Surrogate-model predictions

Task: estimate the estimated r2SCAN+rVV10 result for PbSe(110) deposited on Nb2O5(100).
Answer: W_sep 0.44 J/m^2

Task: estimate the estimated r2SCAN+rVV10 result for LaMg(100) deposited on BaHBr(001) (remark: this method failed a lab check: work of separation).
Answer: W_sep 0.39 J/m^2

Q: What does estimated r2SCAN+rVV10 give for TaSi2(10-11) deposited on TmIn3(110)?
A: The W_sep is 2.38 J/m^2.

Task: estimate the estimated r2SCAN+rVV10 result for V3Si(110) deposited on Nb2GaC(0001).
Answer: W_sep 4.61 J/m^2